Machine-learned estimates follow: all values approximate what the named method would give, and none is a calculation or measurement. Some random noise has been added.

We report the ML-estimated r²SCAN+rVV10 work of separation for In(101) on VSi-terminated V₃Si(001) with 0.42 ML of zirconium between them (remark: this method has passed no lab check, and failed one on pairs that react) as 2.7 J/m².
The ML-estimated r²SCAN prediction for the film-substrate work of separation (including relaxation, with the impurity remaining on the surface where it is more stable) of the interface between Rh(001) and CaF₂(111) containing 1/3 ML of silicon (remark: not checked against measurements) is 0.25 J/m².
For a film of TiN(001) on LaPO₄(010) with magnesium impurities at 3.5e14 cm⁻² at the interface (remark: not checked against measurements), ML-estimated r²SCAN gives the interfacial work of separation as about 0.3 J/m².
Result for Al(001) on MgO(001) with an amount of carbon equivalent to 0.20 ML where the two meet (remark: this method failed a lab check: a work of adhesion's change between two substrates), ML-estimated r²SCAN+rVV10 level, film-substrate work of separation (including relaxation, with the impurity remaining on the surface where it is more stable): 0.6 J/m².
Checked the ML-estimated r²SCAN+rVV10 work of separation (relaxed separated slabs minus the joined interface, per unit area, with the impurity on its preferred side) for an overlayer of Ni(111) on RuO₂(100) with 5.4 hydrogen atoms per square nanometre at the buried interface (remark: this method has passed no lab check, and failed one on pairs that react) and got 2.1 J/m².
In ML-estimated r²SCAN+rVV10, the work of separation (relaxed, with the impurity staying on whichever surface gives the lower energy) associated with a film of Ni(001) on PdCoO₂(01-12) with 1.1e15 atoms/cm² of silicon at the interface (remark: this method has passed no lab check, and failed one on pairs that react) is about 3.36 J/m².
The relaxed separation work for the Ta(110)/Ta₂O₅(100) interface after the addition of magnesium impurities at 1.1e15 cm⁻² (remark: this method failed a lab check: a work of adhesion's change between two substrates), according to ML-estimated r²SCAN+rVV10, is 2.6 J/m².
In the case of the Ta(110)/baddeleyite-structured HfO₂(001) stack with 0.95 ML of boron between the layers (remark: this method failed a lab check: a work of adhesion's change between two substrates), the relaxed work of separation from ML-estimated r²SCAN+rVV10 is 1.7 J/m².
